# Neural-network predictions for real and hypothetical materials (not first-principles results)

CaTa<sub>2</sub>Al<sub>2</sub>Bi<sub>2</sub>Au<sub>7</sub> (space group #38) by ML-r²SCAN, quasi-harmonic to first order -> mean linear thermal expansion at 300 K by r2SCAN 12 10⁻⁶/K
orthorhombic Fe<sub>3</sub>Al<sub>2</sub>Si<sub>4</sub>(001) deposited on cubic lutetium oxide (110) by ML-r²SCAN+rVV10 with HSE06 band edges (remark: this method failed a lab check) -> electron barrier 1.4 eV